## monoclinic Sr<sub>4</sub>Ga<sub>2</sub>O<sub>7</sub> in P2<sub>1</sub>/c
ML-r²SCAN results
bulk modulus under hydrostatic loading: 82 GPa

## hexagonal RaCu<sub>2</sub>VF<sub>8</sub> in P6<sub>3</sub>/mmc
ML-r2SCAN+U results
bulk modulus under hydrostatic loading: 62 GPa